Machine-learning estimates, not calculations

| compound | space group | case | theory | result |
|---|---|---|---|---|
| wurtzite AlN | P63mc | Mn on Al's site next to interstitial Fe | surrogate HSE06 | stabilization energy of the pair in Mn_Al(+1) + Fe_i(+2) → Mn_Al–Fe_i(+3) -0.37 eV |
| α-Al2O3 | R-3c | single Ba atom replacing Al adjacent to an extra Cu atom between lattice sites | estimated HSE06 | association energy for Ba_Al(+1) + Cu_i(+2) → Ba_Al–Cu_i(+3) 0.23 eV |